Machine-learning estimates for materials that may not exist (not calculations)

* strontium cadmium antimonide Sr11Cd6Sb12 [C2/m, no. 12]: ML-r2SCAN + spin-orbit coupling linear-in-k valence-band spin-splitting parameter 0.0000 eV Å